A fitted model's guesses for materials that may not exist (not first-principles results)

ML-r2SCAN run on Ti3Ag2SnTeO11 (Ima2, orthorhombic) finished: electronic contribution to the dielectric constant from r2SCAN = 5.68
ML-r²SCAN+rVV10 with HSE06 band edges run on Ta4AlC3(0001) [P63/mmc] contact to BaTe3(100) [P-421m] (remark: this method failed a lab check) finished: Schottky barrier height for electrons = 1.15 eV
ML-r²SCAN+rVV10 run on GeTeO4 (P21/m, monoclinic) finished: shear modulus = 28.5 GPa
ML-r2SCAN run on CaMg2Ti2O7 (Imm2, orthorhombic) finished: effective mass (holes) = 2.00 m_0
ML-r2SCAN run on crystalline HfTaN2 on amorphous Al2O3 with 4.5 O/nm² between them (remark: a learned potential made the glass; this method failed a lab check) finished: effective metal work function = 4.50 eV
ML-r²SCAN with HSE06 band edges run on Ca on ZnO(0001) (remark: this method failed a lab check) finished: Schottky barrier height for electrons = -0.03 eV
ML-r²SCAN with HSE06 band edges run on CaSc2TiO6 (R3, rhombohedral), Cl substituting for O (Cl_O), in the growth that favours it most (remark: further charges may be stable) finished: formation energy for EF in the middle of the band gap = 0.41 eV
ML-r²SCAN+rVV10 run on ZrRu(100) [Pm-3m] deposited on AlGaN2(010) [Pmc21] [wurtzite (10-10)], fit 4 (remark: this method failed a lab check) finished: work of interfacial separation = 3.00 J m-2
ML-HSE06 run on K2Ba4MnV2F18 (P21/c) finished: estimated VBM–CBM gap = 3.23 eV
ML-DD-RSH-CAM run on ZnAlON (Pmc21, orthorhombic), C substituting for N (C_N) (remark: further charges may be stable) finished: trap level Et − Ev (0/-1) = 2.49 eV
ML-r²SCAN+rVV10 run on Mn3Bi3Te9Pb (Cmmm, orthorhombic) finished: shear modulus = 18.2 GPa
ML-r²SCAN+rVV10 run on C4H6Cl2O4 (P-1, triclinic) finished: enthalpy of formation = -0.56 eV/atom
ML-r2SCAN run on La3Ni on top of a-HfO2 (remark: a learned potential made the glass) finished: unrelaxed work of adhesion = 3.13 J m-2
ML-r2SCAN run on MgCoRuSi (Pmma, orthorhombic) finished: plasma frequency = 4.42 eV
ML-r²SCANh run on Mg7Hg4Be4SnS16 (I-4, tetragonal) finished: enthalpy of formation = -1.09 eV/atom
ML-r²SCAN+rVV10 with HSE06 band edges run on Fe(110) on LaPO4(001) (monazite structure) finished: Schottky barrier height for electrons = 2.96 eV
ML-r2SCAN run on CsNbTeO6 (P312, trigonal), (20-21) facet finished: specific surface energy = 0.54 J m-2
ML-r2SCAN run on Er2MgBi3Al4 (P-4m2, tetragonal) finished: enthalpy of formation = -0.25 eV/atom
ML-r2SCAN run on amorphous Ir60Fe30Nb10 oxide (remark: a learned potential made the glass) finished: ε(0) = 15.8
ML-r2SCAN run on Sr2Al2GaNi (F-43m, cubic) finished: plasma frequency = 3.95 eV
ML-r2SCAN run on Nd2OS2 (P21/c, monoclinic), (100) facet, from the bulk band edges (remark: 4f levels left out) finished: E_vac − E_VBM = 4.99 eV
ML-r2SCAN run on Si6B87P7 glass (at.%) (remark: a learned potential made the glass) finished: ΔE_form = 0.07 eV/atom
ML-r²SCAN+rVV10 run on potassium hexafluorophosphate (P-1, triclinic), (01-1) facet finished: specific surface energy = 0.21 J m-2
ML-r2SCAN run on (HfO2)0.64(ZrO2)0.26(BaO)0.1 glass (remark: a learned potential made the glass) finished: ε(0) = 19.1
ML-r²SCAN+rVV10 with HSE06 band edges run on Sr-terminated SrHfO3(010)–Au(001) interface finished: Schottky barrier height for electrons = 3.40 eV
ML-r²SCAN+rVV10 run on PtSnI6 (R-3, rhombohedral) finished: effective mass (holes) = 1.36 m_0
ML-HSE06 run on Ca3CoCu9Pt12O38 (Pnnm) finished: electronic contribution to the dielectric constant = 7.01
ML-r2SCAN run on Ba2GaGe (P21/m, monoclinic), (210) facet finished: work function = 2.49 eV
ML-r²SCAN+rVV10 with HSE06 band edges run on film of GeTe(110) [Fm-3m] on Ba2SnO4(001) [I4/mmm] finished: band offset VBM(GeTe) − VBM(Ba2SnO4) = 2.82 eV
ML-vdW-DF-cx run on Y6C2S (C2/m), (131) surface finished: specific surface energy = 0.98 J m-2
ML-r²SCAN+rVV10 run on monolayer PdSe2 on Co(0001) finished: rigid work of separation = 2.96 J m-2
ML-HSE06 run on InGa3N4 (P63mc) finished: estimated VBM–CBM gap = 2.19 eV